## Y₃Au₂Ga₄ (C2/m)
ML-r²SCAN results
incompressibility: 90 GPa

## In2Ga9B (P4332)
ML-r²SCAN results
formation enthalpy: 0.13 eV atom⁻¹

## non-crystalline Te₅₂S₄₈
ML-r2SCAN with HSE06's shift results
remark: a learned potential made the glass; this method failed a lab check
estimated Tauc gap energy ET: 0.69 eV

## RhPt₆Ag (P4/mmm)
ML-r²SCAN results
incompressibility: 239 GPa

## Re₂Pu₃Ge₄ (P2₁/c), (111̄) slab
ML-r²SCAN results
surface energy σ: 1.33 J/m2

## NaScSnO₄ (P2₁/c), (302̄) slab
ML-r²SCAN results
ionization potential (IP): 5.80 eV

## HoNiTaO₆ (P4₂nm)
ML-HSE results
optical permittivity ε_opt: 6.35

## non-crystalline 85.7SiO₂·9.7Al₂O₃·4.6La₂O₃
an ML model of a learned potential results
density ρ: 2.59 g/cm^3

## Ni₂Ge(OH)₆ (P2₁/c)
ML-r²SCAN results
incompressibility: 70 GPa

## CuAu2F8 (P-1)
ML-r2SCAN+rVV10 results
me*: 4.8 m_e

## V₄NiB₄ (C2/m)
ML-r²SCAN results
electron-phonon resistivity at 300 K: 24.1 micro-ohm cm

## tungsten sulfoselenide (P6̄m2)
ML-HSE results
optical permittivity ε_opt: 11.0